These calculated values have been blurred a little, so none is exact

When B on C's site next to Sc on Si's site in 4H-SiC [P63mc] is calculated with approximate HSE06 (remark: B_C–Sc_Si can rearrange into a lower defect), the pair binding energy for (B_C–Sc_Si)^2- from B_C^- + Sc_Si^- (positive means attraction) is -1.45 eV. We ran approximate HSE06 on Li_Al-H_i in aluminum nitride (AlN) and found that its pair binding energy for (Li_Al–H_i)^+ from Li_Al^0 + H_i^+ (positive means attraction) is 1.42 eV.